Learned estimates of DFT results for real and hypothetical materials

Formula & Space group & System & Functional & Remark & Result \\
\hline
PdNi3LaB & P6/mmm & - & ML-r2SCAN & - & energy of formation -0.47 eV/atom \\
InP/AlAs0.9375P0.0625 on GaAs(110) & - & - & ML-HSE06 with spin–orbit coupling & this method failed a lab check & electron barrier from the first layer into the second 0.26 eV \\
FrSiS3 & Cc & - & ML-r2SCAN+rVV10 & without LO-TO splitting & top optical phonon 615 cm-1 \\
AgDySi & P6_3mc & - & ML-r2SCAN & - & plasma frequency 1.60 eV \\
Zr4N5 & I4/m & neutral N vacancy defect, N-rich & ML-r2SCAN & - & defect formation energy 3.32 eV \\
Ag2NiMg6 & P-62m & - & ML-r2SCAN & - & energy of formation -0.08 eV/atom \\
Sr2ZrSe4 & I4/mmm & - & ML-r2SCAN and r2SCAN+rVV10 & - & static permittivity 49.3 \\
junction between β-Al0.75In0.5Ga0.75O3 and β-(Al0.375Ga0.625)2O3, coherently strained to (001)-oriented β-Al0.75Ga1.25O3 & - & - & an ML model of a dielectric-dependent hybrid with spin–orbit coupling & this method failed a lab check & hole barrier from the first layer into the second 0.27 eV \\
VIr3/CdTe (001) metal-semiconductor junction & - & - & ML-r2SCAN & - & interface energy 1.46 J/m² \\
orthorhombic La3TaO7 (100)/orthorhombic Sc2S3 (001) interface, coincidence cell 2 & - & - & ML-r2SCAN+rVV10 with HSE06 band edges & - & valence offset (film less substrate) -1.40 eV \\
AgFeC2O6 & R-3 & - & ML-HSE06 & - & electronic permittivity 3.72 \\
InGa3N & Pm-3m & one indium and one gallium atom with their lattice sites swapped, charge: 0 & ML-r2SCAN+rVV10 & - & energy to exchange two nearby atoms 0.15 eV \\
AlBa3P3 & Pnma & - & ML-r2SCAN & - & electronic permittivity by r2SCAN 7.81 \\
TiY2O5 & Pnma & (001) surface, from the bulk band edges & ML-r2SCAN & - & ionization energy 6.06 eV \\
GaTcC2 & P6_3/mmc & - & ML-HSE06 & - & predicted band gap 0.04 eV \\
PdS2O5 & C2/c & native Pd interstitial & ML-HSE06 & further charges may be stable & transition level above valence band (+1/0) 1.40 eV \\
Ca2TeO6H6 & P1 & - & ML-r2SCAN+U, with HSE06's ε∞ & - & static permittivity 8.4 \\
Si0.8Al0.13Ta0.07Ox glass & - & - & ML-r2SCAN & a learned potential made the glass & formation energy -2.93 eV/atom \\
Ni14GeSi & P4/mmm & - & ML-r2SCAN & - & energy of formation -0.12 eV/atom \\
junction between InAlAs (In content 87.5%) and In0.875Ga0.125As0.6875P0.3125, coherently strained to (001)-oriented InP & - & - & ML-HSE06 with spin–orbit coupling & this method failed a lab check & hole barrier from the first layer into the second 0.10 eV \\
junction between Ba0.5Sr0.5ZrO3 and La0.5Y0.5LuO3, coherently strained to (001)-oriented SrHf0.5Ti0.5O3 & - & - & an ML model of a dielectric-dependent hybrid with spin–orbit coupling & this method failed a lab check & electron barrier from the first layer into the second 1.94 eV \\
F-43m SiC(100) on P4/nmm BaHfN2(001), fit 2 & - & - & ML-r2SCAN+rVV10 & this method failed a lab check & work of separation 1.65 J/m² \\
monolayer WSe2 on TiSe2 & - & - & ML-r2SCAN+rVV10 with HSE06 band edges & this method failed a lab check & electron barrier 1.80 eV \\
silicon yttrium oxynitride glass (Si0.92Y0.08O1.707N0.169) & - & - & an ML model of a learned potential & - & density 2.50 g/cm³ \\
amorphous Ni60Ba40 oxide & - & - & ML-r2SCAN with HSE06's shift & a learned potential made the glass; this method failed a lab check & predicted Tauc gap 3.61 eV \\
In7S10 & R32 & S-site N & ML-DD-RSH-CAM & further charges may be stable & transition level above valence band (0/-1) 1.69 eV \\
TaS2/GeS monolayer junction & - & - & ML-r2SCAN+rVV10 with HSE06 band edges & this method failed a lab check & electron barrier 2.23 eV \\
SnPd9Ti2 & P4/mmm & (114) surface & ML-r2SCAN & - & work function 4.79 eV \\
PuAgH2Cl8 & P-1 & - & ML-r2SCAN & - & electronic permittivity by r2SCAN 4.24 \\
Fe0.75Co0.1Ti0.09B0.06 glass & - & - & ML-r2SCAN & a learned potential made the glass & formation energy 0.06 eV/atom \\
CaSiAsP & I2_12_12_1 & P vacancy defect & ML-r2SCAN+rVV10 with HSE06 band edges & further charges may be stable & transition level above valence band (+1/0) 0.87 eV \\
W (100) [Im-3m] on a cubic TaN (100) substrate, coincidence cell 2 & - & - & ML-r2SCAN+rVV10 & this method failed a lab check & work of separation 5.37 J/m² \\